Estimated by a model fitted to DFT

formula, functional, remark, result
Im-3m Mo(111) on a Pm-3m SmRh(111) substrate, estimated r2SCAN+rVV10, -, ideal work of separation (W_sep) 4.1 J/m^2
Pm-3m PaIr3(100) on a Pm-3m TiRu(100) substrate, estimated r2SCAN+rVV10, -, ideal work of separation (W_sep) 6.1 J/m^2
Pm-3m HfIr3(110) on a Fm-3m Rh(100) substrate, estimated r2SCAN+rVV10, -, ideal work of separation (W_sep) 5.7 J/m^2
Pm-3m BaNbO3(110) on I-4 ZnGa2Te4(100), estimated r2SCAN+rVV10, this method failed a lab check: work of separation, ideal work of separation (W_sep) 0.9 J/m^2
Pm-3m MgPd(100) on a Fd-3m HfW2(111) substrate, estimated r2SCAN+rVV10, -, ideal work of separation (W_sep) 4.4 J/m^2
Pmmn Cu3Sn(021) on an I4_1/amd Mg2NF(101) substrate, estimated r2SCAN+rVV10, this method failed a lab check: work of separation, ideal work of separation (W_sep) 1.1 J/m^2
Pm-3m TmTl(110) on an Immm Rb2PtS2(013) substrate, estimated r2SCAN+rVV10, this method failed a lab check: work of separation, ideal work of separation (W_sep) 1.2 J/m^2
R-3c Al2O3(0001) on a P6_3/mmc BaAgSb(0001) substrate, estimated r2SCAN+rVV10, -, ideal work of separation (W_sep) 1.3 J/m^2
Cu(111) on S-ended Ti2SC(0001), estimated r2SCAN+rVV10, "this method has passed no lab check, and failed one on pairs that react", separation work 1.8 J/m^2
Im-3m W(110) on Fm-3m RbCl(100), estimated r2SCAN+rVV10, this method failed a lab check: work of separation, ideal work of separation (W_sep) 0.3 J/m^2
P2_12_12_1 BeO2H2(001) on a Pnnm RuAs2(101) substrate, estimated r2SCAN+rVV10, -, ideal work of separation (W_sep) 0.8 J/m^2
Fm-3m Ac(111) on an I4/mmm Li2CN2(101) substrate, estimated r2SCAN+rVV10, this method failed a lab check: work of separation, ideal work of separation (W_sep) 0.6 J/m^2
Im-3m Ra(110) on P42/mnm TaO2(110), estimated r2SCAN+rVV10, -, ideal work of separation (W_sep) 1.3 J/m^2
P-6m2 WC(10-10) on a P6/mmm HfB2(11-20) substrate, estimated r2SCAN+rVV10, -, ideal work of separation (W_sep) 4.4 J/m^2
P6_3mc PbI2(0001) [4H polytype] on a P2/c LuTaO4(010) substrate, estimated r2SCAN+rVV10, -, ideal work of separation (W_sep) 0.3 J/m^2
La(111) on ScPO4(100), estimated r2SCAN+rVV10, this method failed a lab check: a work of adhesion's change between two substrates, separation work 1.2 J/m^2
P4_2/mnm IrO2(101) on a Fm-3m AcH2(110) substrate, estimated r2SCAN+rVV10, -, ideal work of separation (W_sep) 2.5 J/m^2
Fm-3m LiF(100) on a R-3m NiBr2(0001) substrate, estimated r2SCAN+rVV10, -, ideal work of separation (W_sep) 0.2 J/m^2
P6/mmm NbAu2(11-20) on a Pn-3m SiC2N4(110) substrate, estimated r2SCAN+rVV10, this method failed a lab check: work of separation, ideal work of separation (W_sep) 0.8 J/m^2
Pm-3m BaSnO3(110) on a Pnma PrScO3(100) substrate, estimated r2SCAN+rVV10, -, ideal work of separation (W_sep) 3 J/m^2
P6_3/mmc TiSe(10-10) on a F-43m AlSb(110) substrate, estimated r2SCAN+rVV10, this method failed a lab check: work of separation, ideal work of separation (W_sep) 0.6 J/m^2
P6_3/mmc Ta4AlC3(0001) on a Fm-3m LaS(100) substrate, estimated r2SCAN+rVV10, -, ideal work of separation (W_sep) 1.9 J/m^2
P-1 Bi4O7(010) on a F-43m InAs(110) substrate, estimated r2SCAN+rVV10, -, ideal work of separation (W_sep) 0.3 J/m^2
Pm-3m LaPd3(100) on a P6_3/mmc Hf(0001) substrate, estimated r2SCAN+rVV10, -, ideal work of separation (W_sep) 4.6 J/m^2